Estimated by a model fitted to DFT

| compound | functional | remark | work of separation [J/m²] |
|---|---|---|---|
| tetragonal YB<sub>4</sub>(100) on a 1T-PdTe<sub>2</sub>(0001) substrate | estimated r2SCAN+rVV10 | - | 1.99 |
| monoclinic Pt<sub>3</sub>Si(11-1) on an orthorhombic SrV<sub>2</sub>O<sub>6</sub>(001) substrate | estimated r2SCAN+rVV10 | this method failed a lab check: work of separation | 0.97 |